Estimates, from a fitted model

# ML-estimated fundamental gap [electronvolts]; ML-estimated atomic volume [Å³/atom]
Lu₀.₂₇Ho₀.₇₃VO₄, 3.7 13.17
Rb6WO6, 3.5 22.0
CrAg₀.₇₅Cu₀.₂₅O₂, 2.6 11.65
Ga₅GeCr₀.₁₆In₃.₈₄S₁₂, 2.4 23.4
Tm₃Al₅O₁₂, 6.6 10.60
K₃V₂CuSe₁₂, 1.1 27.1
K3Cs4CeBe4F18, 6.1 17.71
Sr1.6378Eu0.0862H2.447Br, 2.4 19.11
Ag₂H₅C₅.₉₄Ge₀.₀₆SClO₅, 3.3 12.21
EuMgSnSe₄, 1.8 27.9
Tl₂Ga₂PbS₅, 2.3 25.2
Mg₀.₆Hg₀.₄In₄As₄Se (R3m, No. 160), 0.58 27.6
R-3m NiO0.86F0.14, 3.7 9.66
Ge₀.₂₇Al₀.₇₃O₂, 6.7 10.14
NaYSe₂, 3.2 25.4
BaCo₂O₄, 1.2 13.60